These calculated values have been blurred a little, so none is exact

The fluorine-vacancy pair (FO–VSn) in rutile tin(IV) oxide (P42/mnm) was studied in approximate HSE06 (remark: F_O–v_Sn can rearrange into a lower defect; v_Sn can rearrange into a lower defect), where its binding energy Eb (F_{O}⁺¹ + V_{Sn}⁻³ → (F_{O}–V_{Sn})⁻², positive = bound) equals 2.49 eV.

Within approximate r²SCAN, interstitial zinc diffusion in zircon-type hafnium(IV) silicate (neutral) is found to have a barrier to migration in the [0 0 1] direction of 0.65 eV.

The carbon-indium pair (CN–InGa) in wurtzite gallium mononitride (P63mc) was studied in approximate HSE06 (remark: C_N–In_Ga(+5) may not be converged), where its (+5/+3) thermodynamic transition level above the valence band edge equals 0.28 eV.

Within approximate HSE06, the scandium-carbon pair (Sc_{Si}–C_{i}) in 4H-carborundum (remark: Sc_Si–C_i(+3) can rearrange into a lower defect; Sc_Si–C_i(+3) may not be converged) is found to have a binding energy Eb (p-type limit, EF = Ev, positive = bound) of 1.44 eV.